# Approximate values from a learned model for materials that may not exist (not simulated directly)

Formula	Space group	System	Theory	Remark	(0/−1) defect level above the top of the valence band [eV]
Sn2F(BN2)	Pccn	N-on-F antisite	ML-HSE06	further charges may be stable	0.44
Zr2SeS3	C2/m	V on Zr's site	ML-r²SCAN+rVV10 with HSE06 band edges	further charges may be stable	0.67
ordered Sr0.25Ca0.75TiN2	Pnnm	N self-interstitial	ML-HSE06	further charges may be stable	1.22
Cu4WO5	P-1	vacant Cu site	ML-r²SCAN with HSE06 band edges	further charges may be stable	0.26
Li2CdSiSe4	Pmn21	Li vacancy	ML-HSE06	further charges may be stable	0.52
SrIn2Se4	Fddd	N on Se's site	ML-r²SCAN+rVV10 with HSE06 band edges	further charges may be stable	0.84
Ca2Bi2Se5	P-3m1	N on Se's site	ML-HSE06	further charges may be stable	0.03
stannite-type silver zinc tin sulfide	-	N on the S site	ML-DD-RSH-CAM	further charges may be stable	1.08
SrGa2S4	Fddd	As on S's site	ML-r²SCAN+rVV10 with HSE06 band edges	further charges may be stable	1.68
C2HO2Br3	C2/c	B on the C site	ML-HSE06	further charges may be stable	1.46
InGa2As3	Cc	vanadium on the Ga site	ML-HSE06	further charges may be stable	1.06
AgAlGeS4	I-4	vacant Ag site	ML-r²SCAN with HSE06 band edges	further charges may be stable	0.50